rhombohedral NaTmS2(10-14) on a cubic Cs2PbCl6(111) substrate by ML-r²SCAN+rVV10 (remark: this method failed a lab check) → work of separation W_sep 0.4 J m⁻²
monoclinic YCeK2Te4 (space group P2/m) by ML-r²SCAN → predicted VBM–CBM gap 1.0 eV
orthorhombic Al3ZnGeN5 (space group Cmc2_1), Sb substituting for Ge by an ML model of the study of a defect (r²SCAN, against HSE06's band edges, with one trapped carrier's self-interaction removed) (remark: further charges may be stable) → mid-gap defect formation energy in the most favourable chemical-potential limit 2.5 eV
tetragonal Ba5GeSi2 (space group I4/mcm), (100) surface plane by ML-r²SCAN → surface energy σ 0.5 J m⁻²
amorphous Sn58Zr30Ni12 oxide by ML-r²SCAN (remark: a learned potential made the glass) → static relative permittivity εr 16
orthorhombic GePd4O5 (space group Ama2) by ML-r²SCAN+U → predicted VBM–CBM gap 0.0 eV
tetragonal ScO4N (space group I4) by ML-r²SCAN+rVV10 → heat of formation -1.7 eV atom⁻¹
orthorhombic Sc2MgSe4 (space group Aea2) by ML-r²SCAN → ε∞ (r2SCAN) 7.1
CuPt (space group I-42d) by ML-GGA-PBEsol → resistivity ρ at 300 K 6 μΩ-cm
orthorhombic KGe2N3 (space group Cmc2_1) by ML-r²SCAN → ε(0) 10
hexagonal AlCaLa3S7 (space group P6_3), Li substituting for Ca, in the growth limit that most favours this defect by ML-r²SCAN with HSE06 band edges (remark: further charges may be stable) → formation energy with the Fermi level at midgap 0.1 eV
trigonal ThCeNa4F12 (space group P-31m) by ML-r²SCAN → hole mass 8 m_e
AlAs0.3125Sb0.6875/In0.3125Al0.6875As0.875P0.125 on InP(001) by ML-HSE06+SOC (remark: this method failed a lab check) → conduction band offset ΔEc (positive if lower in AlAs0.3125Sb0.6875) -0.1 eV
MgPd2 (space group P63/mmc), Pd and Mg on each other's sites, charge: 0 by ML-r²SCAN → site-exchange energy for two neighboring atoms 1.3 eV
triclinic TlBi3O6 (space group P-1) by ML-r²SCAN → electron effective mass m* 1.0 m_e
trigonal Co2AlB5 (space group P3m1) by ML-GGA-PBEsol → resistivity ρ at 300 K 21 μΩ-cm
trigonal TaTiLaO6 (space group P312), (0001) surface plane by ML-r²SCAN → surface energy σ 1.1 J m⁻²
non-crystalline Si-B-Lu-O-N (cation ratio Si:B:Lu = 73:14:13, N/(N+O) = 0.16) by ML-r²SCAN+rVV10 (remark: a learned potential made the glass) → energy of formation ΔEf -2.6 eV atom⁻¹
interface between Cr(110) and Ca-ended CaSnO3(010) (orthorhombic perovskite type) by ML-r²SCAN+rVV10 with HSE06 band edges → barrier height ΦBn 0.1 eV
monoclinic Ta9Y3O26F (space group P2_1/m) by ML-r²SCAN → heat of formation -3.3 eV atom⁻¹
amorphous SiO2/HfO2 with a mixed-oxide dipole layer (75% C, 25% Ag) by ML-r²SCAN (remark: a learned potential made the glass; this method failed a lab check; the HfO2 is largely crystalline) → threshold voltage shift ΔVth -0.99 V
Mg2Cu on diamond(110) by ML-r²SCAN → specific interface energy γi 3.9 J m⁻²
non-crystalline silicon boron oxide (B/(Si+B) = 0.07) by ML-r²SCAN+rVV10 (remark: a learned potential made the glass) → ρ 2.2 g cm⁻³
I4/mmm Pt2Si(101) on Fm-3m TaN(100) by ML-r²SCAN+rVV10 (remark: this method failed a lab check) → work of separation W_sep 2.2 J m⁻²
tetragonal Au5Os2TaZr2 (space group P4mm) by ML-r²SCAN → bulk modulus 189 GPa
Pm-3m NbO(110) on P4/nmm SmOF(001) by ML-r²SCAN+rVV10 with HSE06 band edges (remark: this method failed a lab check; 4f levels left out) → barrier height ΦBn 2.1 eV
tetragonal In14ZnMg (space group P4/mmm) by ML-r²SCAN → bulk modulus 42 GPa
orthorhombic Mo3Al2O12 (space group Pbcn), (100) surface plane by an ML model of the study of adsorption in HSE06 (starting from r²SCAN's structures) → E_ads of OH (HSE06) 2.4 eV
Sr4I6O19 (space group I23) by ML-r²SCAN → modulus of rigidity (G) 21 GPa
triclinic Pd2BiCu2TlF14 (space group P-1) by ML-HSE → electronic part of the relative permittivity (εel) 2.9
trigonal Au5Zn2Al9Mg6Ca3 (space group P312) by ML-r²SCAN → plasma energy 4.6 eV
monoclinic SnOHBr (space group C2/m) by ML-r²SCAN → predicted VBM–CBM gap 2.5 eV